Ag2MnSnTe2Se2 (C2)
functional: ML-r2SCAN+rVV10
width of the widest forbidden frequency range between phonon bands: 18 cm⁻¹

scandium tellurate (Sc2TeO6) (P321)
functional: ML-r2SCAN shifted to the HSE06 gap
absorption threshold for vertical transitions at α = 10 μm⁻¹: 5.73 eV

OsIrSiP7 (Pc)
functional: ML-r2SCAN shifted to the HSE06 gap
static refractive index n(0): 3.72

SrCaAsCl (R3m)
functional: ML-r2SCAN + spin-orbit coupling
E_g (r2SCAN+SOC): 1.69 eV